Compound & Functional & Remark & Barrier height ΦBn [eV] \\
\hline
single-layer GeS supported on NiSi2(111) & ML-r2SCAN+rVV10 with HSE06 band edges & this method failed a lab check & 1.12 \\
single-layer SnSe2 supported on MoSi2(110) & ML-r2SCAN+rVV10 with HSE06 band edges & this method failed a lab check & 0.10 \\